Estimates, from a fitted model

For each compound: ML-estimated volume per atom [Å³]; ML-estimated Debye temperature [kelvin]; ML-estimated thermal conductivity [W/(m K)]
RbFe2Te4O12 | 15.3, 287, 1.89
Pr1.8Ce0.2Mo2C3 | 15.6, 360, 7.0
Mn3Fe7IO13 | 11.7, 451, 5.2
CeNdS3 (Pnma) | 24, 287, 1.19
CoMnH2SrSO6 | 11.6, 369, 1.47
SiAsH6C2Cl3O | 15.8, 192, 1.33
Zn0.56Mg0.44Se | 24, 261, 4.13
Ge0.97Si0.03O2 | 12.4, 443, 16.5
Cs5NdSm8Be2O18 | 17.4, 304, 0.98
YAgP | 20, 316, 1.97
Y4Cr4O11 | 11.1, 576, 4.34
MoO10Sb2Se2 | 13.9, 325, 2.52
ErMo6O8 | 12.1, 421, 4.90
Li4BrN | 14.1, 452, 2.35
Cs2Mo2S7 | 29, 154, 1.09
Ba4Mg(CCs2)4F2 (P2_1/c) | 37, 117, 0.490
Ca1.4Y0.22F1.6 | 18.3, 402, 11.5
Te6H2IOF2 | 24, 158, 0.73
Ho2Ti2S7 | 19.9, 323, 0.93
C18H10S1.8Se0.2 | 10.9, 254, 3.81
LiC3H4O5Cl | 10.9, 317, 1.74
Mn3As2H26O8N10 (C2/c) | 9.2, 342, 1.56
Nd4Hf5Si4O22 | 12.7, 445, 2.69
Rb4Zn7W7 | 23, 197, 16.0
GaSn0.05Ge0.95S3 | 22, 249, 2.05
CsGa3S2O6F6 | 14.8, 303, 1.71
KLiTi2H4O7 | 10.9, 442, 1.49
Ca6CoIn2N7 | 16.2, 405, 3.07
ZnGe2Te5 | 31, 177, 1.37
Dy0.2In0.8PH4O6 | 10.0, 395, 1.47
AgAs2H5CS6 | 16.9, 201, 0.88
K2Y2P4H10O19 | 11.5, 385, 1.18